Formula  Symmetry  Method  Predicted energy gap [eV]
Ra$_3$CaSb$_2$S$_9$  C2/c, No. 15  ML-HSE06  2.62
Fe$_3$Sn$_3$Ir$_2$Pb  C2/c, No. 15  ML-HSE06  0.00
Cr3Si-type Nb$_3$Sb  -  ML-HSE06 with spin-orbit coupling  0.00
ScEu₄(CN₂)₃I₃  P6₃/mmc, No. 194  ML-HSE06  1.96
antimony monophosphide (SbP)  R-3m, No. 166  ML-HSE06  0.00
KAl$_2$GeAs  P3m1, No. 156  ML-HSE06  0.72
TlPuSbO6  P-1  ML-HSE06  2.67
MgNi3Si2  R-3m  ML-HSE06  0.00